Estimates for ideal, clean interfaces

[ML-r2SCAN+rVV10] Cmce Ga(111) on Immm CsO(011) (remark: this method failed a lab check: work of separation): ideal work of separation = 0.42 J m-2
[ML-r2SCAN+rVV10] film of YGe(001) on Cu3Al(001): ideal work of separation = 2.11 J m-2